# ML estimates for known or invented materials

Calculations on BiHgO2Cl (space group #11) with ML-r²SCAN yield an estimated band-gap energy of 2.40 eV.

With ML-r²SCAN, we obtain for a Bi2Cd2O7(100) slab (space group #227) an E_vac − E_F of 6.21 eV.

With ML-r²SCAN, we obtain for a (210)-oriented surface of lanthanum nitride (LaN) (space group #225) (from the bulk band edges) a VBM depth below vacuum of 2.61 eV.

Calculations on glassy Zn0.48B0.26Zr0.26Ox with ML-r2SCAN with HSE06's shift (remark: a learned potential made the glass; this method failed a lab check) yield an estimated optical gap E_opt from Tauc extrapolation of 4.66 eV.

With ML-r²SCAN, we obtain for Pr2Ge2O5S2 (space group I4/mmm) a hole effective mass m_h* of 1.04 m_0.

Calculations on the SrSi6N8(100)/CaMg2As2(0001) interface with ML-r2SCAN+rVV10 with HSE06 band edges yield a valence band discontinuity ΔE_v (positive if higher in SrSi6N8) of -1.86 eV.

With ML-r2SCAN+rVV10, we obtain for glassy Hf-Al-O-N (cation ratio Hf:Al = 83:17, N/(N+O) = 0.44) (remark: a learned potential made the glass) a Young's modulus of 167 GPa.

Calculations on Y3Ag (space group #63) with ML-r²SCAN yield an estimated band-gap energy of 0.00 eV.

Calculations on monolayer WSSe (S side down) on Al(100) with ML-r2SCAN+rVV10 with HSE06 band edges (remark: this method failed a lab check) yield an n-type barrier height of 0.51 eV.

With ML-r²SCAN, we obtain for amorphous Fe68Co17Ca15 (remark: a learned potential made the glass; the modulus is about 15% above a fully relaxed glass's) a Young's modulus of 89 GPa.

Calculations on glassy Ba-Si-Y-O-N (cation ratio Ba:Si:Y = 46:34:20, N/(N+O) = 0.14) with ML-r2SCAN+rVV10 (remark: a learned potential made the glass) yield a Young's modulus of 63 GPa.

With an ML model of a dielectric-dependent hybrid+SOC, we obtain for the junction between β-Y0.75In0.5Sc0.75O3 and β-Al0.25In0.25Ga1.5O3 (substrate: β-Ga2O3(010)) (remark: this method failed a lab check) a valence band discontinuity ΔE_v (positive if higher in β-Y0.75In0.5Sc0.75O3) of 0.08 eV.